Machine-learning estimates, not calculations

{"formula": "C", "sg": "Fd-3m", "case": "Cr(i)–H(i) complex", "xc": "surrogate HSE06", "remark": "shallow levels aren't counted", "transition level above valence band (+2/+1) [eV]": 0.32}
{"formula": "w-AlN", "case": "W(Al)–Y(Al) complex", "xc": "estimated HSE06", "remark": "shallow levels aren't counted", "transition level above valence band (+1/0) [eV]": 3.86}